# Learned estimates of DFT results for known or invented materials (not simulated directly)

Task: estimate the ML-r²SCAN, without spin-orbit coupling, averaged at 300 K, over all directions result for Zn4Ga2Sb3I5 [Pmm2].
Answer: average hole effective mass 0.305 mₑ

Task: estimate the ML-r²SCAN, averaged at 300 K, over all directions result for Mg2CdTe3 [Cc].
Answer: average hole effective mass 0.92 mₑ

Task: estimate the ML-DFT (r2SCAN) result for LiLa(CO3)2 [Pmc21].
Answer: mh 3.8 mₑ

Task: estimate the ML-r²SCAN+rVV10 result for Rb4CaPbBr8 [Aea2].
Answer: mh 2.93 mₑ